Approximate values: calculated results with some random noise added.

With approximate r2SCAN (VASP, relaxed, k points: 4, spin orbit: False), the impurity segregation energy from the bulk for Sn_Si at the a-Mo0.33Si0.67/Si contact (plane 5, site 1, 4 Si neighbours, sample 3) is about 0.2 eV.
For a system consisting of R-3c LaAlO3(10-11) on P42/mnm GeO2(101), the approximate r2SCAN+rVV10 with HSE06 band edges Ev(film) - Ev(substrate) is about -1.38 eV.
The binding energy Eb (neutral pair from neutral constituents, positive means attraction) that approximate HSE assigns to C on Si's site next to N on O's site in alpha-quartz SiO2 (P3221) is 0.8 eV.
Based on approximate r²SCAN, the upper bound on the 3D migration barrier for migration of the hafnium interstitial in rhombohedral LiTaO3 (R3c, q = +4) is estimated at 4.44 eV.
Method: approximate PBE0; property: binding energy Eb ((Al_Hf-Si_Hf)′′′ formed from Al_Hf′ + Si_Hf′′, positive means attraction); structure: an aluminum atom occupying a hafnium lattice site neighboring a silicon atom occupying a hafnium lattice site in baddeleyite-type HfO2 (remark: some electrons of Al_Hf–Si_Hf(-3) may be the host's own; some electrons of Si_Hf(-2) may be the host's own); value: about 0.2 eV.
Property: work of separation; system: the PtCoO2 (11-20)/VP (10-10) interface; approximate r2SCAN+rVV10 value: 2.5 J m⁻².
Within the approximate r²SCAN approximation, the energy of segregation from the silicon interior to the interface for Bi in place of Si at the interface of GaP on Si(001) (0.84×10¹⁴ per cm²) takes the value 0.00 eV.
Checked the approximate r²SCAN upper bound on the 3D migration barrier for migration of the lithium interstitial in α-quartz GeO2 (P3121, q = +1) and got 1.1 eV.
Note that the approximate r²SCAN unrelaxed W_sep for ZrO2 with a largely disordered CrSr metal gate, interfacial oxygen 4.5 nm⁻² (remark: a learned potential made the glass) is about 3.5 J m⁻².
If approximate r2SCAN+rVV10 with HSE06 band edges is used for a Mn2Au (001) contact to SiGe (110) (remark: this method failed a lab check: a barrier's change between two metals on one substrate), the resulting p-SBH is 0.32 eV.
Turning to the TaB–4H-SiC (0001) interface (remark: this method failed its lab check), the approximate r2SCAN with HSE06 band edges n-SBH amounts to 1.22 eV.
Approximate HSE puts the binding energy Eb (neutral pair from neutral constituents, positive means attraction) for Hf on Y's site next to N on O's site in cubic Y2O3 (Ia-3) at 3.44 eV.
For As in place of Ge or Si at the interface of Ge on Si0.25Ge0.75(001) (1.59×10¹⁴ per cm²) (remark: the alloy is an ordered stand-in), the approximate HSE E(solute in Ge) − E(solute in Si0.25Ge0.75) is 0.10 eV.
